melt-quenched amorphous indium zinc magnesium oxide (Zn/(In+Zn+Mg) = 0.32, Mg/(In+Zn+Mg) = 0.19)
functional: ML-r2SCAN+rVV10
remark: a learned potential made the glass
formation energy per atom: -1.88 eV atom⁻¹

a-Hf–C (63 at.% Hf and 37 at.% C, density 2.895 g/cm³)
functional: ML-r2SCAN+rVV10
remark: a learned potential made the glass
formation energy per atom: -0.22 eV atom⁻¹

melt-quenched amorphous Ta–B–N (8 at.% Ta, 39 at.% B and 53 at.% N)
functional: ML-r2SCAN meta-GGA
remark: a learned potential made the glass
formation energy per atom: -1.11 eV atom⁻¹

melt-quenched amorphous Ge–As–Sb–Se (18 at.% Ge, 18 at.% As, 7 at.% Sb and 57 at.% Se)
functional: ML-r2SCAN+rVV10
remark: a learned potential made the glass
formation energy per atom: -0.13 eV atom⁻¹

melt-quenched amorphous Ge–C (71 at.% Ge and 29 at.% C, density 2.428 g/cm³)
functional: ML-r2SCAN+rVV10
remark: a learned potential made the glass
formation energy per atom: 0.39 eV atom⁻¹

melt-quenched amorphous Zr–Si–S (25 at.% Zr, 49 at.% Si and 26 at.% S)
functional: ML-r2SCAN+rVV10
remark: a learned potential made the glass
formation energy per atom: -0.58 eV atom⁻¹

melt-quenched amorphous Ta–Nb–Sb–Se (27 at.% Ta, 13 at.% Nb, 11 at.% Sb and 49 at.% Se)
functional: ML-r2SCAN+rVV10
remark: a learned potential made the glass
formation energy per atom: -0.60 eV atom⁻¹

melt-quenched amorphous Ge–Sb–Te (7 at.% Ge, 23 at.% Sb and 70 at.% Te)
functional: ML-r2SCAN+rVV10
remark: a learned potential made the glass
formation energy per atom: 0.04 eV atom⁻¹

melt-quenched amorphous titanium hafnium aluminum silicon oxide (Hf/(Ti+Hf+Al+Si) = 0.27, Al/(Ti+Hf+Al+Si) = 0.19, Si/(Ti+Hf+Al+Si) = 0.09)
functional: ML-r2SCAN+rVV10
remark: a learned potential made the glass
formation energy per atom: -3.37 eV atom⁻¹

amorphous Sb15Ge10Se65Te10
functional: ML-r2SCAN+rVV10
remark: a learned potential made the glass
formation energy per atom: -0.10 eV atom⁻¹

melt-quenched amorphous silicon germanium tin boron oxide (Ge/(Si+Ge+Sn+B) = 0.15, Sn/(Si+Ge+Sn+B) = 0.1, B/(Si+Ge+Sn+B) = 0.08)
functional: ML-r2SCAN+rVV10
remark: a learned potential made the glass
formation energy per atom: -2.60 eV atom⁻¹

melt-quenched amorphous SiAlCaON (23.7 at.% Si, 9.9 at.% Al, 5.9 at.% Ca, 45.4 at.% O and 15.1 at.% N)
functional: ML-r2SCAN+rVV10
remark: a learned potential made the glass
formation energy per atom: -2.58 eV atom⁻¹

melt-quenched amorphous SiAlON (32.5 at.% Si, 7.6 at.% Al, 27 at.% O and 32.9 at.% N)
functional: ML-r2SCAN+rVV10
remark: a learned potential made the glass
formation energy per atom: -1.87 eV atom⁻¹

amorphous Ca55Si30Ti15 oxide
functional: ML-r2SCAN+rVV10
remark: a learned potential made the glass
formation energy per atom: -3.28 eV atom⁻¹

melt-quenched amorphous aluminum silicon strontium oxide (Si/(Al+Si+Sr) = 0.22, Sr/(Al+Si+Sr) = 0.07)
functional: ML-r2SCAN+rVV10
remark: a learned potential made the glass
formation energy per atom: -3.17 eV atom⁻¹

melt-quenched amorphous Ag–Si–Se (20 at.% Ag, 33 at.% Si and 47 at.% Se)
functional: ML-r2SCAN+rVV10
remark: a learned potential made the glass
formation energy per atom: -0.16 eV atom⁻¹